Machine-learning estimates, not calculations

estimated DFT-HSE06 run on 4H-SiC (P63mc), Al on C's site next to Ba on Si's site (remark: shallow levels aren't counted) finished: ε(2−/−) − E_v = 2.44 eV